Surrogate-model predictions for possibly hypothetical materials

[ML-HSE06+SOC] CdSe/MgSe0.6875S0.3125 heterostructure, pseudomorphic on In0.25Ga0.75As(001) (remark: this method failed a lab check): valence band step from MgS0.3125Se0.6875 to CdSe = 1.1 eV
[ML-DFT-r2SCAN] CaCu9Si2 (I41/amd): shear modulus μ = 49 GPa